Estimates from a network trained on simulations (not simulated directly).

BaSrAs2O7 (P-1) by ML-DFT-r2SCAN -> transverse contraction ratio 0.299
YScNb2O8 (I-4m2) by ML-DFT-r2SCAN -> energy of zero-point lattice vibrations 67.4 meV/atom
RhNiSi (Pnma) by ML-DFT-r2SCAN -> Weiss temperature 53 K
Cd2BeZn2Se5 (I-4m2) by ML-r2SCAN+rVV10 -> estimated direct band gap with SOC 1.49 eV
Mg3Sn8 (C2/m) by ML-DFT-r2SCAN -> average acoustic velocity 1.49 km/s
LaScAs2 (R-3m) by ML-DFT-r2SCAN -> stiffness matrix element C33 131 GPa
ZnxCd1−xSe (x = 0.375)/In0.25Al0.75As0.1875Sb0.8125 heterojunction, pseudomorphic on AlAs0.25Sb0.75(001) by ML-HSE06 with spin–orbit coupling -> estimated band gap E_g of Zn0.375Cd0.625Se 1.51 eV
Mn5Al2Ge (P4/nmm) by ML-DFT-r2SCAN -> magnetization 0.026 T
CuAlIn2 (P21) by ML-DFT-HSE06 -> total magnetic moment per atom 0.000 Bohr magnetons per atom
ordered K0.75Li0.25Pb (Cmcm) by ML-DFT-r2SCAN -> hole DOS effective mass 1.02 m_e
AgMo2Se2S2 (P1) by ML-DFT-r2SCAN -> splitting of the top two valence bands 0.373 eV
CdAl3As3Se (R3m) by ML-r2SCAN with spin–orbit coupling -> spin-splitting coefficient α for conduction electrons 0.0833 eV Å